Estimates, from a fitted model

Table. ML-estimated band gap [eV].
Zn₃SeO₆ = 3.91
EuRbSe₂ = 1.49
Eu₂V₄Cd₂Ge₃S₁₆ = 1.61
ErBr₁.₅I₁.₅ = 4.15
Li₂Ge₂Se₅ = 2.14
GeS₀.₂₇Te₀.₇₃ [Pnma] = 0.67
CsSbW0.9Mo0.1O6 [Fd-3m] = 3.24
Sr₃Ba₆K₃Sb₇ = 1.05